However they are worded, all statements below give machine-learned estimates of the named method's results, not calculations or measurements. Some random noise has been added.

For a single Se atom replacing Si at the YAu/Si(110) interface (remark: an idealized interface), the segregation energy (energy change on moving the dopant from inside the semiconductor to its most stable interface site) at the ML-predicted r2SCAN level of theory is -2.6 eV.
Evaluating the interfacial work of separation (both surfaces relaxed, impurity retained by the one that binds it more strongly) for the Ta(110)/molybdenum disilicide-type MoSi2(001) boundary decorated with 9.8e14 F atoms per square centimetre (remark: this method has passed no lab check, and failed one on pairs that react) with ML-predicted r2SCAN+rVV10 gives 0.4 J/m².
With the ML-predicted r2SCAN functional, the relaxed work of separation (impurity left on the energetically preferred surface) for NiAl(110) deposited over 12.0 atoms/nm² of Zr on YF3(010) (β-YF3 structure) (remark: not checked against measurements) works out to 0.7 J/m².
Using ML-predicted HSE06, we find that the defect-pair binding energy for the first-neighbour pair formed by the Ni_i defect and interstitial Cu in bixbyite Sc2O3 (remark: all defects neutral) is 0.86 eV.
With the ML-predicted r2SCAN+rVV10 functional, the relaxed work of adhesion for an overlayer of Ag(111) on WB(112) (α-MoB structure) with 6.9e14 atoms/cm² of O at the buried interface (remark: this method has passed no lab check, and failed one on pairs that react) works out to about 0.9 J/m2.
We report the ML-predicted r2SCAN minimum segregation energy (interface minus semiconductor interior, at the most favourable site) for Zn on the Ge sublattice at the junction of Ga (α-gallium) and Ge(001) (remark: an idealized interface) as -0.1 eV.
The short answer is that the ML-predicted HSE06 binding energy (separated minus paired, all defects neutral) for a defect pair in silicon with an interstitial Cr atom next to Cu on the Si sublattice is about 2.1 eV.
[ML-predicted HSE06] The binding energy (cost of moving the two defects far apart, all species neutral) for the nearest-neighbour configuration of Se on the Si sublattice and one Ni atom in place of a host Ge atom in SiGe, ordered as zinc blende (the real alloy is random) is about 1.9 eV.
With ML-predicted r2SCAN+rVV10, the relaxed work of adhesion for Ni(111)/corundum-type Ga2O3(0001) with 6.2e14 B atoms per square centimetre between film and substrate (remark: this method failed a lab check: a work of adhesion's change between two substrates) is 3.5 J/m².
Method: ML-predicted r2SCAN; property: segregation energy (final minus initial energy as the dopant leaves the semiconductor interior for the best interface site); structure: substitutional Zn on the Ge site located at the Ge(110)/ZrGe2 boundary (remark: an idealized interface); value: about -0.8 eV.
